Output of a DFT surrogate for known or invented materials (not calculations):

[ML-r²SCAN with HSE06 band edges] Al2SiO5 (P-1), Nb on Al's site, in the growth that favours it most (remark: further charges may be stable): formation energy with Fermi level in mid gap = 1.81 eV
[ML-DFT-r2SCAN] HfTa2Ga (P4mm, tetragonal): plasma frequency = 4.48 eV
[ML-DFT-r2SCAN] Mg16InAl12 (Cm): plasma frequency = 4.24 eV
[ML-HSE06 + SOC] InP/In0.5625Al0.0625Ga0.375P on a (001) InP substrate (remark: this method failed a lab check): electron barrier from the first layer into the second = 0.20 eV
[ML-DFT-r2SCAN] Cs3NaW2O8 (P-3m1): estimated band gap = 5.61 eV
[ML-PBEsol + SOC] Y2Mg3Cu2 (C2/m, monoclinic): phonon-limited resistivity at 300 K = 29.8 μΩ cm
[ML-DFT-r2SCAN] ZnZrRuCu (Pmma, orthorhombic): plasma frequency = 4.29 eV
[ML-DFT-r2SCAN] Zn2Ti3Sb2O13 (P-1, triclinic), (01-1) facet: surface energy = 1.06 J/m2
[ML-DFT-r2SCAN] Mn2NbW (P1, triclinic), (001) facet: work function = 4.29 eV
[ML-r²SCAN+rVV10] rhombohedral AlF3 (10-14) grown on trigonal GeO2 (10-10), lattice match 4 (remark: this method failed a lab check): work of separation = 1.77 J/m²
[ML-DFT-r2SCAN] PbTa2O6 (C2/c, monoclinic): formation energy = -2.78 eV/atom
[ML-DFT-r2SCAN] a-SiO2/(Sc,Sn)Ox/a-HfO2 (Sc:Sn = 50:50 in the interlayer) (remark: a learned potential made the glass; this method failed a lab check; the HfO2 is largely crystalline): threshold shift = -0.100 V
[ML-DFT-r2SCAN] ordered GaTa0.5Nb0.5 (Ima2, orthorhombic): plasma frequency = 3.23 eV
[ML-DFT-r2SCAN] Ru (P63/mmc, hexagonal), dilute solid solution of vanadium: heat of solution from its element = -0.66 eV
[ML-DFT-r2SCAN] La2Ru2Au (Immm, orthorhombic): plasma frequency = 3.61 eV
[ML-DFT-HSE06] Zn4GeP8 (P213, cubic): estimated band gap = 1.58 eV